YSiO₄ (space group C2/c, No. 15), silicon–yttrium anti-site defect pair, charge: 0 by ML-DFT-r2SCAN -> E_f (close antisite pair) 5.71 eV
CoMg2 (space group Cmce), Co and Mg on each other's sites, charge: 0 by ML-DFT-r2SCAN -> E_f (close antisite pair) 1.03 eV
Tc₂Se₃Te (space group P3m1, No. 156), tellurium–selenium anti-site defect pair, charge: 0 by ML-r²SCAN+rVV10 -> E_f (close antisite pair) -0.06 eV
Ag2OF2 (space group C2/m), Ag and O on each other's sites, charge: 0 by ML-DFT-r2SCAN -> E_f (close antisite pair) 1.86 eV
Sr₁₁In₃Al₄ (space group Fm3̄m, No. 225), aluminum–indium anti-site defect pair, charge: 0 by ML-DFT-r2SCAN -> E_f (close antisite pair) 0.43 eV
TiMnSb (space group P4/nmm), Mn and Ti on each other's sites, charge: 0 by ML-DFT-r2SCAN -> E_f (close antisite pair) 0.94 eV
Lu5In3 (space group P63/mcm), In and Lu on each other's sites, charge: 0 by ML-DFT-r2SCAN -> E_f (close antisite pair) 1.94 eV
Sr₇Si₂NbN₉ (space group P2₁/m, No. 11), silicon–niobium anti-site defect pair, charge: 0 by ML-DFT-r2SCAN -> E_f (close antisite pair) 1.31 eV
HfZr₃C₂ (space group Ia3̄, No. 206), carbon–zirconium anti-site defect pair, charge: 0 by ML-DFT-r2SCAN -> E_f (close antisite pair) 10.65 eV
Pt₄Ga (space group P4/nbm, No. 125), gallium–platinum anti-site defect pair, charge: 0 by ML-DFT-r2SCAN -> E_f (close antisite pair) 1.12 eV
LiB₂₈N₂₈ (space group P2/m, No. 10), boron–nitrogen anti-site defect pair, charge: 0 by ML-DFT-r2SCAN -> E_f (close antisite pair) 5.35 eV
BiAsO (space group P2₁/m, No. 11), bismuth–arsenic anti-site defect pair, charge: 0 by ML-DFT-r2SCAN -> E_f (close antisite pair) 0.85 eV
Y₂Ga₃ (space group Immm, No. 71), yttrium–gallium anti-site defect pair, charge: 0 by ML-DFT-r2SCAN -> E_f (close antisite pair) 3.04 eV
La₄RhAsTe₂ (space group P2/m, No. 10), rhodium–lanthanum anti-site defect pair, charge: 0 by ML-DFT-r2SCAN -> E_f (close antisite pair) 4.73 eV
Mg₂ZnAs₂ (space group P2₁/c, No. 14), magnesium–arsenic anti-site defect pair, charge: 0 by ML-DFT-r2SCAN -> E_f (close antisite pair) 3.13 eV
Ru₃Al₈ (space group C2/m, No. 12), aluminum–ruthenium anti-site defect pair, charge: 0 by ML-DFT-r2SCAN -> E_f (close antisite pair) 2.31 eV
Sr4Nb2O9 (space group P-1), Nb and Sr on each other's sites, charge: 0 by ML-DFT-r2SCAN -> E_f (close antisite pair) 2.99 eV
Li₅AlSi₂O₈ (space group C2, No. 5), aluminum–lithium anti-site defect pair, charge: 0 by ML-DFT-r2SCAN -> E_f (close antisite pair) 1.91 eV
SmIr₂Ge₂ (space group P4/nmm, No. 129), germanium–iridium anti-site defect pair, charge: 0 by ML-DFT-r2SCAN -> E_f (close antisite pair) 1.70 eV
Zn2SSe (space group P3m1), S and Zn on each other's sites, charge: 0 by ML-r²SCAN+rVV10 -> E_f (close antisite pair) 6.54 eV
HfSi₃O₈ (space group P1, No. 1), hafnium–silicon anti-site defect pair, charge: 0 by ML-DFT-r2SCAN -> E_f (close antisite pair) 2.37 eV
Sr₇Al₄Si₉ (space group Pm, No. 6), silicon–aluminum anti-site defect pair, charge: 0 by ML-DFT-r2SCAN -> E_f (close antisite pair) 0.52 eV
YScSn₂ (space group Pmc2₁, No. 26), tin–yttrium anti-site defect pair, charge: 0 by ML-DFT-r2SCAN -> E_f (close antisite pair) 3.11 eV
Sc₆NbO₁₂ (space group R3̄, No. 148), niobium–scandium anti-site defect pair, charge: 0 by ML-DFT-r2SCAN -> E_f (close antisite pair) 0.28 eV
Ni₇Cu (space group Fm3̄m, No. 225), copper–nickel anti-site defect pair, charge: 0 by ML-DFT-r2SCAN -> E_f (close antisite pair) -0.17 eV
Cd4In2Si (space group I41/amd), Cd and In on each other's sites, charge: 0 by ML-DFT-r2SCAN -> E_f (close antisite pair) 0.16 eV
KLi₄NbO₅ (space group P1̄, No. 2), lithium–potassium anti-site defect pair, charge: 0 by ML-DFT-r2SCAN -> E_f (close antisite pair) 1.42 eV
Si2Zr3O8 (space group P-1), Si and Zr on each other's sites, charge: 0 by ML-r²SCAN+U -> E_f (close antisite pair) 3.48 eV
Y₂FeO₅ (space group Pnma, No. 62), yttrium–iron anti-site defect pair, charge: 0 by ML-r²SCAN+U -> E_f (close antisite pair) 2.34 eV
In₅P₂Pt₃ (space group P4/mmm, No. 123), indium–platinum anti-site defect pair, charge: 0 by ML-DFT-r2SCAN -> E_f (close antisite pair) 1.59 eV
Ag2ZnSnS4 (space group I-42m), Ag and Zn on each other's sites, charge: 0 by ML-DFT-r2SCAN -> E_f (close antisite pair) 0.26 eV
AgAsS (space group Pnma, No. 62), arsenic–silver anti-site defect pair, charge: 0 by ML-DFT-r2SCAN -> E_f (close antisite pair) 1.62 eV